These calculated values have been blurred a little, so none is exact

| compound | space group | case | functional | remark | result |
|---|---|---|---|---|---|
| monoclinic ZrO2 | - | Cl on O's site next to Hf on Zr's site | approximate HSE06 | - | 0/-1 ionization level above the VBM 5.25 eV |
| HfZrO4 | Pc | nearest-neighbour pair of Y occupying one Hf site and the C-on-O substitution, an ordered alloy | approximate HSE06 | the host may rearrange around C_O–Y_Hf(+5); C_O–Y_Hf(+5) may not be converged; the host may rearrange around C_O–Y_Hf(+3) | location of ε(+5/+3) above the valence band edge 1.95 eV |
| 4H-SiC | - | extra, interstitial fluorine atom beside a carbon interstitial | approximate HSE06 | - | ε(-1/-2) above the valence band maximum 2.71 eV |
| monoclinic HfO2 | - | substitutional N on the O site adjacent to Ta at a site normally held by Hf | approximate HSE06 | - | transition level above valence band (-1/-2) 5.55 eV |
| rock-salt MgO | - | B on Mg's site | approximate HSE06 | some electrons of B_Mg(-2) may be the host's own | location of ε(-1/-2) above the valence band edge 6.6 eV |
| CaF2 | Fm-3m | Na on Ca's site next to Y on Ca's site | approximate HSE06 | the host may rearrange around Na_Ca–Y_Ca(-2) | ε(0/-2) above the valence band maximum 8.97 eV |
| diamond cubic Si | Fd-3m | Al on Si's site next to Au on Si's site | approximate HSE06 | - | 0/-1 level, VBM-referenced 0.39 eV |
| zinc-blende CdTe | - | complex of substitutional Cl on the Te sublattice and interstitial H | approximate HSE06 | - | ε(+2/0) − E_V 0.55 eV |